compound & space group & system & theory & remark & result \\
\hline
film of Zr$_5$Ge$_3$ on c-BN(110) & - & - & ML-r2SCAN with HSE06 band edges & this method failed a lab check & barrier height Φ$_{Bn}$ 2.9 eV \\
Cu(111) on SiO2(001) (α-cristobalite structure) & - & - & ML-r2SCAN+rVV10 with HSE06 band edges & - & barrier height Φ$_{Bn}$ 3.4 eV \\
Al$_{0.5}$Ga$_{0.5}$As$_{0.625}$Sb$_{0.375}$–In$_{0.375}$Al$_{0.625}$As$_{0.875}$Sb$_{0.125}$ heterointerface, coherently strained to (001)-oriented In$_{0.25}$Al$_{0.75}$Sb & - & - & ML-HSE06 + SOC & this method failed a lab check & electron barrier from the first layer into the second layer 0.0 eV \\
trigonal Tl$_6$O$_2$Se & P31m & F$_{\mathrm{O}}$ & ML-r2SCAN with HSE06 band edges & further charges may be stable & acceptor ionization energy (−/0) 1.3 eV \\
1L-ZrS$_2$ supported on PdTe$_2$ & - & - & ML-r2SCAN+rVV10 & - & work per unit area to rigidly separate the interface 0.3 J m⁻² \\
rhombohedral RbHoSe$_2$(10$\bar{1}$4)/cubic CaS(100) & - & - & ML-r2SCAN+rVV10 with HSE06 band edges & 4f levels left out & hole barrier from the film into the substrate 0.7 eV \\
orthorhombic CaSeO$_4$ & Pmn2$_1$ & - & ML-r2SCAN & - & predicted band-gap energy 4.6 eV \\
tetragonal In$_4$SiBi$_5$ & P4/m & - & ML-r2SCAN & - & predicted band-gap energy 0.0 eV \\